| formula | symmetry | case | functional | remark | result |
|---|---|---|---|---|---|
| Zr$_{2}$Zn$_{16}$Al | P4/nbm | - | ML-DFT-r2SCAN | - | incompressibility 105 GPa |
| a-Ba$_{0.8}$Zr$_{0.2}$O$_{1.2}$ on a 4H-SiC substrate | - | - | ML-r²SCAN with hybrid band edges | a learned potential made the glass; this method failed a lab check | electron tunneling barrier -0.23 eV |
| crystalline TiVC2 on amorphous ZrO2 with 2 O/nm² between them | - | - | ML-DFT-r2SCAN | a learned potential made the glass | unrelaxed interfacial separation energy per unit area 3.64 J/m2 |
| Ac$_{2}$Si$_{2}$O$_{7}$ | Pnma | (101) surface plane | ML-DFT-r2SCAN | - | valence band maximum below the vacuum level 4.98 eV |